Q: What does ML-r²SCAN give for Y<sub>6</sub>O<sub>8</sub>Te (space group R-3, No. 148)?
A: The polaronic electron mass is 1.82 m_e.